Estimates from a network trained on simulations

## MoTeO6 (P-1, no. 2)
ML-DFT (r2SCAN) results
shear modulus: 85 GPa

## Y2Ni3MgP4 (P-4m2, no. 115)
ML-DFT (r2SCAN) results
shear modulus: 61 GPa

## BaMgAu2Al2 (P-3m1, no. 164)
ML-DFT (r2SCAN) results
shear modulus: 32.4 GPa

## Sr3Al2Ga4Au2Se3 (I-4m2, no. 119)
ML-DFT (r2SCAN) results
shear modulus: 30.6 GPa